Estimates for ideal, clean interfaces

Task: estimate the ML-r2SCAN+rVV10 result for a CoAl(110) coating on TiB(210) (remark: this method has passed no lab check, and failed one on pairs that react).
Answer: W_sep 4.5 J/m²

Q: What does ML-r2SCAN+rVV10 give for TiN(001) on ZnWO4(010) (wolframite structure) (remark: this method failed a lab check: a work of adhesion's change between two substrates)?
A: The W_sep is 0.9 J/m².

Task: estimate the ML-r2SCAN+rVV10 result for Pnnm Pd2B(010) on Fm-3m TaC(100).
Answer: W_sep 2.3 J/m²

Task: estimate the ML-r2SCAN+rVV10 result for an orthorhombic SrRuO₃(010)/cubic HfIr₃(100) stack.
Answer: W_sep 4.7 J/m²

Q: What does ML-r2SCAN+rVV10 give for a tetragonal MgSb₂O₆(100)/cubic BaS(100) stack?
A: The W_sep is 0.9 J/m².

Q: What does ML-r2SCAN+rVV10 give for a cubic AgI(110)/cubic ZnSe₂(110) stack?
A: The W_sep is 0.6 J/m².

Task: estimate the ML-r2SCAN+rVV10 result for a rhombohedral Bi(011̄2)/cubic ScB₁₂(100) stack.
Answer: W_sep 1.3 J/m²

Q: What does ML-r2SCAN+rVV10 give for a cubic Li(110)/hexagonal NiSb(101̄0) stack?
A: The W_sep is 1.9 J/m².

Q: What does ML-r2SCAN+rVV10 give for an orthorhombic CrB(021)/rhombohedral Bi(011̄2) stack?
A: The W_sep is 3.1 J/m².

Task: estimate the ML-r2SCAN+rVV10 result for P63/mmc Cd(10-11) on P4/mmm FePd(101).
Answer: W_sep 2.5 J/m²

Task: estimate the ML-r2SCAN+rVV10 result for Pm-3m YPt3(100) on Pm-3m LaMg(110).
Answer: W_sep 4.1 J/m²

Task: estimate the ML-r2SCAN+rVV10 result for a Li(110) coating on SrO(110) (remark: this method failed a lab check: a work of adhesion's change between two substrates).
Answer: W_sep 1.5 J/m²

Q: What does ML-r2SCAN+rVV10 give for a trigonal HfS₂(0001)/orthorhombic AlInN₂(010) [wurtzite (10-10)] stack?
A: The W_sep is 0.5 J/m².

Task: estimate the ML-r2SCAN+rVV10 result for I4/mcm Ta2Ni(110) on P4/nmm LiOH(001) (remark: this method failed a lab check: work of separation).
Answer: W_sep 1.2 J/m²

Q: What does ML-r2SCAN+rVV10 give for P6/mmm ScB2(11-20) on Pm-3m ScRh3(110)?
A: The W_sep is 4.9 J/m².

Q: What does ML-r2SCAN+rVV10 give for a tetragonal PbTiO₃(100)/orthorhombic InS(100) stack?
A: The W_sep is 0.6 J/m².

Task: estimate the ML-r2SCAN+rVV10 result for a cubic Au(110)/tetragonal Pt₂Si(100) stack.
Answer: W_sep 3 J/m²

Q: What does ML-r2SCAN+rVV10 give for a tetragonal HfSiS(001)/tetragonal WSi₂(001) stack?
A: The W_sep is 0.9 J/m².

Task: estimate the ML-r2SCAN+rVV10 result for a tetragonal Zr₂Ni(101)/orthorhombic Na₂PtO₂(011) stack (remark: this method failed a lab check: work of separation).
Answer: W_sep 1.6 J/m²

Q: What does ML-r2SCAN+rVV10 give for a tetragonal NbP(103)/tetragonal MgGeP₂(110) stack (remark: this method failed a lab check: work of separation)?
A: The W_sep is 1.3 J/m².

Task: estimate the ML-r2SCAN+rVV10 result for Imma BaAg2(011) on I-42m NiSi3P4(101) (remark: this method failed a lab check: work of separation).
Answer: W_sep 1.6 J/m²

Q: What does ML-r2SCAN+rVV10 give for a rhombohedral NiCl₂(0001)/tetragonal PbClF(001) stack?
A: The W_sep is 0.2 J/m².

Q: What does ML-r2SCAN+rVV10 give for a Hf(0001) coating on NiGe(210) (remark: this method has passed no lab check, and failed one on pairs that react)?
A: The W_sep is 3.4 J/m².

Q: What does ML-r2SCAN+rVV10 give for a cubic Ti₃AlC(111)/hexagonal InGaO₃(0001) stack (remark: this method failed a lab check: work of separation)?
A: The W_sep is 3.4 J/m².

Q: What does ML-r2SCAN+rVV10 give for a hexagonal YCo₅(101̄0)/cubic Al(111) stack?
A: The W_sep is 4 J/m².

Q: What does ML-r2SCAN+rVV10 give for a Re(0001) coating on α-silicon nitride-structured Si₃N₄(0001) (remark: this method failed its lab check)?
A: The W_sep is 2.6 J/m².

Q: What does ML-r2SCAN+rVV10 give for a Sn(100) coating on TaSi₂(0001) (remark: this method has passed no lab check, and failed one on pairs that react)?
A: The W_sep is 1.8 J/m².

Q: What does ML-r2SCAN+rVV10 give for a cubic Mg₂Si(111)/orthorhombic YCuS₂(001) stack?
A: The W_sep is 0.7 J/m².

Task: estimate the ML-r2SCAN+rVV10 result for Fm-3m Rh(111) on P42/mnm CoF2(100) (remark: this method failed a lab check: work of separation).
Answer: W_sep 0.7 J/m²

Task: estimate the ML-r2SCAN+rVV10 result for Fm-3m BaSe(100) on Fm-3m LaN(100).
Answer: W_sep 0.5 J/m²

Task: estimate the ML-r2SCAN+rVV10 result for a cubic TiN(100)/tetragonal FePd(001) stack.
Answer: W_sep 3.8 J/m²

Task: estimate the ML-r2SCAN+rVV10 result for a cubic ZnAl₂O₄(110)/cubic GeTe(110) stack.
Answer: W_sep 1 J/m²